# Neural-network predictions for materials that may not exist

When WGaBiO6 (I-4m2, No. 119) is calculated with ML-r²SCAN, the static dielectric constant is 52.3. We ran an ML model of a dielectric-dependent hybrid + SOC on the junction between SrSnO3 and Pb0.5Ca0.5HfO3, pseudomorphic on KTa0.5Sb0.5O3(001) (remark: this method failed a lab check) and found that its electron barrier from the first layer into the second is 1.62 eV. We ran ML-HSE06 on a learned potential's paths on La migration by the vacancy mechanism in LaGaO3 (Pnma) (charge: 3, path: the easiest) and found that its migration barrier is 3.52 eV. When hexagonal NbAu2(11-20) on a cubic ZnGa2O4(100) substrate is calculated with ML-r2SCAN+rVV10 with HSE06 band edges (remark: this method failed a lab check), the electron barrier is 0.83 eV.